Estimates for ideal, clean interfaces

BiOCl(001) covered by Au(001)
functional: ML-estimated r2SCAN+rVV10
remark: this method failed a lab check: a work of adhesion's change between two substrates
work of separation: 0.42 J/m^2

Fe(110) on NiSi2(110) (fluorite structure)
functional: ML-estimated r2SCAN+rVV10
remark: this method has passed no lab check, and failed one on pairs that react
work of separation: 3.75 J/m^2

tetragonal RbN3(101) on orthorhombic InI(001)
functional: ML-estimated r2SCAN+rVV10
work of separation: 0.38 J/m^2

orthorhombic ScGe2(010) on orthorhombic BaZnF4(110)
functional: ML-estimated r2SCAN+rVV10
remark: this method failed a lab check: work of separation
work of separation: 1.47 J/m^2

Im-3m Na(110) on Ima2 Ca2Ga2O5(010)
functional: ML-estimated r2SCAN+rVV10
remark: this method failed a lab check: work of separation
work of separation: 0.94 J/m^2

hexagonal Nb3Te4(10-10) on anticotunnite Cs2S(100)
functional: ML-estimated r2SCAN+rVV10
remark: this method failed a lab check: work of separation
work of separation: 1.07 J/m^2

hexagonal Ru7B3(0001) on cubic BeSe(111)A
functional: ML-estimated r2SCAN+rVV10
remark: this method failed a lab check: work of separation
work of separation: 2.67 J/m^2

hexagonal close-packed Os(10-10) on tetragonal Ba3In2O6(001)
functional: ML-estimated r2SCAN+rVV10
remark: this method failed a lab check: work of separation
work of separation: 1.95 J/m^2

orthorhombic Fe3Al2Si4(021) on tetragonal SnO2(110)
functional: ML-estimated r2SCAN+rVV10
remark: this method failed a lab check: work of separation
work of separation: 2.15 J/m^2

monoclinic Pd5B2(100) on hexagonal MoC(10-10)
functional: ML-estimated r2SCAN+rVV10
work of separation: 3.6 J/m^2

P4/mmm FeNi(100) on I-42m Cu2CdSiTe4(110)
functional: ML-estimated r2SCAN+rVV10
remark: this method failed a lab check: work of separation
work of separation: 1.77 J/m^2

P63/mmc Nb4AlC3(0001) on R-3m KDyS2(0001)
functional: ML-estimated r2SCAN+rVV10
remark: this method failed a lab check: work of separation
work of separation: 0.4 J/m^2

hexagonal Nb2AlC(0001) on orthorhombic PdGe(101)
functional: ML-estimated r2SCAN+rVV10
work of separation: 3.94 J/m^2

orthorhombic CsS(010) on chalcopyrite-type CuPN2(100)
functional: ML-estimated r2SCAN+rVV10
work of separation: 0.87 J/m^2

trigonal SiO2(01-11) on hexagonal BeO(11-20)
functional: ML-estimated r2SCAN+rVV10
work of separation: 1.45 J/m^2

orthorhombic LaAsTe(001) on rhombohedral Bi2GeTe4(0001)
functional: ML-estimated r2SCAN+rVV10
work of separation: 0.5 J/m^2

full-Heusler Co2FeGa(100) on tetragonal NbPd3(001)
functional: ML-estimated r2SCAN+rVV10
work of separation: 5.26 J/m^2

α-Co2Si(100) on cubic Cs2SnCl6(100)
functional: ML-estimated r2SCAN+rVV10
remark: this method failed a lab check: work of separation
work of separation: 0.55 J/m^2

trigonal Ta2C(0001) on hexagonal PtSn(10-10)
functional: ML-estimated r2SCAN+rVV10
work of separation: 3.26 J/m^2

hexagonal Cd(10-11) on tetragonal Sr4As2O(101)
functional: ML-estimated r2SCAN+rVV10
remark: this method failed a lab check: work of separation
work of separation: 1.07 J/m^2

WSi2(001) covered by Ni(111)
functional: ML-estimated r2SCAN+rVV10
remark: this method has passed no lab check, and failed one on pairs that react
work of separation: 4.62 J/m^2

delafossite PtCoO2(0001) on tetragonal WSi2(110)
functional: ML-estimated r2SCAN+rVV10
work of separation: 5.73 J/m^2

tetragonal MnF2(100) on monoclinic SrAl4O7(110)
functional: ML-estimated r2SCAN+rVV10
work of separation: 1.22 J/m^2

Pm-3m ZrRh3(110) on P6/mmm TiB2(10-12)
functional: ML-estimated r2SCAN+rVV10
work of separation: 4.86 J/m^2

monoclinic Pt5Se4(001) on tetragonal NbTe4(110)
functional: ML-estimated r2SCAN+rVV10
work of separation: 0.58 J/m^2

P6322 Ni3N(0001) on P-421m BaTe3(101)
functional: ML-estimated r2SCAN+rVV10
remark: this method failed a lab check: work of separation
work of separation: 2.17 J/m^2

cubic YPd3(111) on orthorhombic Hf3AlN(001)
functional: ML-estimated r2SCAN+rVV10
work of separation: 3.29 J/m^2

HfSiO4(100) covered by Ir(111)
functional: ML-estimated r2SCAN+rVV10
remark: this method failed a lab check: a work of adhesion's change between two substrates
work of separation: 1.37 J/m^2

cubic ScB12(100) on orthorhombic Sr2Sn(100)
functional: ML-estimated r2SCAN+rVV10
remark: this method failed a lab check: work of separation
work of separation: 1.73 J/m^2

cubic HfW2(110) on monoclinic Y2MoO6(010)
functional: ML-estimated r2SCAN+rVV10
remark: this method failed a lab check: work of separation
work of separation: 3.15 J/m^2

LaAlO3(10−14) covered by Ce(111)
functional: ML-estimated r2SCAN+rVV10
remark: this method failed a lab check: a work of adhesion's change between two substrates
work of separation: 1.94 J/m^2

face-centered cubic Au(110) on cubic CoO(100)
functional: ML-estimated r2SCAN+rVV10
remark: this method failed a lab check: work of separation
work of separation: 1.28 J/m^2